## Cu₄SrBaO₇ [P2₁]
ML-r2SCAN+U results
normalized volume derivative of the magnetic moment, (V/M)(dM/dV): 0.25

## Sn₃Cd₃Nb₂Gd₃ [Pm]
ML-r2SCAN results
normalized volume derivative of the magnetic moment, (V/M)(dM/dV): 0.06

## Nb3RuY2 [P4/mmm]
ML-r2SCAN results
normalized volume derivative of the magnetic moment, (V/M)(dM/dV): 2.73

## V2ZrGe [Fm-3m]
ML-r2SCAN results
normalized volume derivative of the magnetic moment, (V/M)(dM/dV): 2.05

## MoTi₅ [C2/m]
ML-r2SCAN results
normalized volume derivative of the magnetic moment, (V/M)(dM/dV): 4.80

## La₁₅Mn₂Ti₂ [R-3m]
ML-r2SCAN results
normalized volume derivative of the magnetic moment, (V/M)(dM/dV): 0.77

## CrV₂MnTiGe [P4/nmm]
ML-r2SCAN results
normalized volume derivative of the magnetic moment, (V/M)(dM/dV): 3.44

## Co₇Fe₂Ga₉ScY₄ [P4/n]
ML-r2SCAN results
normalized volume derivative of the magnetic moment, (V/M)(dM/dV): 1.34

## Sr2BaReO6 [Fm-3m]
ML-r2SCAN results
normalized volume derivative of the magnetic moment, (V/M)(dM/dV): 0.24

## MnPtLa [Imma]
ML-r2SCAN results
normalized volume derivative of the magnetic moment, (V/M)(dM/dV): 0.48

## Zn₃Cu₂Cr [P4/mmm]
ML-r2SCAN results
normalized volume derivative of the magnetic moment, (V/M)(dM/dV): 0.72

## Ir₃Zn [Pm-3m]
ML-r2SCAN results
normalized volume derivative of the magnetic moment, (V/M)(dM/dV): 5.67

## Mg₈FeB₇PRu₇ [Cmcm]
ML-r2SCAN results
normalized volume derivative of the magnetic moment, (V/M)(dM/dV): 1.28

## Rh₂Pt₂NiLa₇ [Cm]
ML-r2SCAN results
normalized volume derivative of the magnetic moment, (V/M)(dM/dV): 1.37

## BNb₁₄Fe [P4/mmm]
ML-r2SCAN results
normalized volume derivative of the magnetic moment, (V/M)(dM/dV): 2.40

## PtNiSr₃O₆ [R-3c]
ML-r2SCAN+U results
normalized volume derivative of the magnetic moment, (V/M)(dM/dV): 0.07